Within ML-r2SCAN+rVV10, a VS₂ contact to ML SnS₂ is found to have an ideal work of separation (unrelaxed) of 0.2 J m-2.
a ZrC(100) contact to ML Bi₂Te₃ was studied in ML-r2SCAN+rVV10, where its ideal work of separation (unrelaxed) equals 0.5 J m-2.
an Ir(110) contact to ML phosphorene was studied in ML-r2SCAN+rVV10, where its ideal work of separation (unrelaxed) equals 5.1 J m-2.
Within ML-r2SCAN+rVV10, a Ti₂CCl₂ contact to ML BiOI is found to have an ideal work of separation (unrelaxed) of 0.2 J m-2.
Within ML-r2SCAN+rVV10, monolayer SnS2 on MoSi2(110) is found to have an ideal work of separation (unrelaxed) of 2.6 J m-2.
Within ML-r2SCAN+rVV10, monolayer TiS3 on ZrTe2 is found to have an ideal work of separation (unrelaxed) of 0.3 J m-2.
Within ML-r2SCAN+rVV10, a VS₂ contact to ML PdSe₂ is found to have an ideal work of separation (unrelaxed) of 0.3 J m-2.
Within ML-r2SCAN+rVV10, an Ag(100) contact to ML PbI₂ is found to have an ideal work of separation (unrelaxed) of 0.4 J m-2.
Within ML-r2SCAN+rVV10, monolayer ZrNCl on Tl(0001) is found to have an ideal work of separation (unrelaxed) of 0.4 J m-2.
a Ru(112̄0) contact to ML GaTe was studied in ML-r2SCAN+rVV10, where its ideal work of separation (unrelaxed) equals 2.3 J m-2.
monolayer PtTe2 on NiTe2 was studied in ML-r2SCAN+rVV10, where its ideal work of separation (unrelaxed) equals 0.4 J m-2.
Within ML-r2SCAN+rVV10, a Ti₃C₂Cl₂ contact to ML ZrS₂ is found to have an ideal work of separation (unrelaxed) of 0.2 J m-2.